Surrogate-model predictions

{"formula": "zinc-blende SiGe", "sg": "F-43m", "case": "O on Ge's site next to interstitial N, an ordered alloy", "xc": "estimated hybrid DFT (HSE06)", "binding energy of the complex (Fermi level in the middle of the gap, isolated defects minus complex) [eV]": 2.03}
{"formula": "wurtzite GaN", "sg": "P63mc", "case": "Lu on Ga's site next to a vacancy of N", "xc": "ML-predicted hybrid DFT (HSE06)", "binding energy of the complex ((Lu_Ga-V_N)•• from Lu_Ga× + V_N••, isolated defects minus complex) [eV]": 0.45}
{"formula": "4H-SiC", "case": "defect pair of gold replacing silicon and oxygen replacing silicon (Au_Si–O_Si)", "xc": "surrogate hybrid DFT (HSE06)", "binding energy of the complex (neutral defects, isolated defects minus complex) [eV]": 1.97}
{"formula": "Ga1 In1 O4 Zn1", "sg": "P2/m", "case": "defect pair of phosphorus replacing oxygen and tungsten replacing gallium (P_O–W_Ga), an ordered alloy", "xc": "ML-predicted hybrid DFT (HSE06)", "binding energy of the complex ((P_O-W_Ga)• from P_O′ + W_Ga••, isolated defects minus complex) [eV]": 1.37}
{"formula": "low quartz (SiO2)", "case": "defect pair of nitrogen replacing oxygen and the copper interstitial (N_O–Cu_i)", "xc": "estimated hybrid DFT (HSE06)", "binding energy of the complex ((N_O-Cu_i)′′ from N_O′ + Cu_i′, isolated defects minus complex) [eV]": -0.25}
{"formula": "θ-Al2O3", "case": "defect pair of carbon replacing aluminum and silicon replacing aluminum (C_Al–Si_Al)", "xc": "ML-estimated hybrid DFT (HSE06)", "binding energy of the complex ((C_Al-Si_Al)′ from C_Al′′ + Si_Al•, isolated defects minus complex) [eV]": 1.49}
{"formula": "baddeleyite (ZrO2)", "case": "defect pair of sodium replacing zirconium and tantalum replacing zirconium (Na_Zr–Ta_Zr)", "xc": "ML-predicted hybrid DFT (HSE06)", "binding energy of the complex (neutral defects, isolated defects minus complex) [eV]": 4.73}
{"formula": "wurtzite AlN", "sg": "P63mc", "case": "defect pair of arsenic replacing nitrogen and zinc replacing aluminum (As_N–Zn_Al)", "xc": "ML-predicted hybrid DFT (HSE06)", "binding energy of the complex ((As_N-Zn_Al)• from As_N• + Zn_Al×, isolated defects minus complex) [eV]": 1.8}
{"formula": "beta-Ga2O3", "sg": "C2/m", "case": "vacancy of Ga next to interstitial Cr", "xc": "surrogate hybrid DFT (HSE06)", "binding energy of the complex ((V_Ga-Cr_i)′ from V_Ga′′′ + Cr_i••, isolated defects minus complex) [eV]": 4.31}
{"formula": "2H-MoS2", "sg": "P63/mmc", "case": "La on Mo's site next to Te on S's site", "xc": "ML-predicted hybrid DFT (HSE06)", "binding energy of the complex ((La_Mo-Te_S)× from La_Mo× + Te_S×, isolated defects minus complex) [eV]": 0.26}
{"formula": "Hf1 O2", "sg": "Pca21", "case": "defect pair of arsenic replacing hafnium and the fluorine interstitial (As_Hf–F_i)", "xc": "ML-hybrid DFT (HSE06)", "binding energy of the complex ((As_Hf-F_i)× from As_Hf• + F_i′, isolated defects minus complex) [eV]": 0.62}
{"formula": "zincblende InP", "case": "defect pair of arsenic replacing indium and tin replacing indium (As_In–Sn_In)", "xc": "ML-hybrid DFT (HSE06)", "binding energy of the complex ((As_In-Sn_In)••• from As_In•• + Sn_In•, isolated defects minus complex) [eV]": -0.55}